Output of a DFT surrogate.

With ML-r2SCAN+rVV10, we obtain for I41/amd Mo2N(001) on F-43m GaAs(100) (remark: this method failed a lab check) a work of separation of 2.3 J/m².

Calculations on SrLi2F3 (space group #123) with ML-HSE06 yield a predicted band gap of 0.0 eV.

Calculations on Sr3Zn2GaCuNi6 (space group P3m1) with ML-r2SCAN yield a bulk modulus of 70 GPa.

With ML-r2SCAN with HSE06's shift, we obtain for a-TiO2-Ta2O5-Nb2O5 (molar ratio 79.5:12:8.4) (remark: a learned potential made the glass; this method failed a lab check) a predicted Tauc gap of 4.1 eV.

Calculations on CuPd(110) on a β-silicon nitride-type Si3N4(0001) substrate with ML-r2SCAN+rVV10 (remark: this method failed a lab check) yield a work of separation of 2.1 J/m².

With an ML model of a learned potential, we obtain for amorphous La42As32Ti26 oxynitride with 25% N a density of 5.2 g/cm³.

Calculations on ZnPtMg14 (space group #217) with ML-r2SCAN yield a plasma frequency of 5.0 eV.

Calculations on interstitial oxygen in Nb2CaO6 (space group #162) with ML-r2SCAN with HSE06 band edges (remark: further charges may be stable) yield a transition level above valence band (+1/0) of 1.4 eV.

With ML-r2SCAN with hybrid band edges, we obtain for the Y2Zn2O5/GaN heterojunction (remark: a learned potential made the glass; this method failed a lab check) an electron barrier of 0.4 eV.

With ML-HSE06, we obtain for sulfur-site chlorine in ZrZnSe2S (space group #164) (remark: further charges may be stable) a transition level above valence band (+1/0) of 1.2 eV.

Calculations on C10H10FPO3S (space group P-1) with ML-r2SCAN+rVV10 yield a hole mass of 10 m_e.

Calculations on P63/mmc WS2(0001) on I41/a SrZnF4(101) with ML-r2SCAN+rVV10 with HSE06 band edges yield a valence offset (film less substrate) of 3.6 eV.